Estimated by a model fitted to DFT

crystal & symmetry & case & functional & migration barrier [eV] \\
\hline
SiC & F-43m & Ti migration by the interstitial mechanism, 3C, charge 0 & ML-HSE06 & 2.19 \\